Approximate values from a learned model for known or invented materials

Task: estimate the ML-r2SCAN with HSE06 band edges result for the Re₂P/GaP(001) metal-semiconductor junction (remark: this method failed a lab check).
Answer: electron injection barrier 1.2 eV

Task: estimate the ML-DFT-r2SCAN result for La3Pd4 [Pm-3m].
Answer: heat of formation -0.8 eV per atom

Q: What does ML-r2SCAN with HSE06 band edges give for the YIr₂/β-Ga₂O₃(2̄01) metal-semiconductor junction (remark: this method failed a lab check)?
A: The electron injection barrier is 0.0 eV.

Task: estimate the ML-RPBE result for N₃TiZr₂(105) [I4/mmm].
Answer: E_ads(H) from RPBE -0.2 eV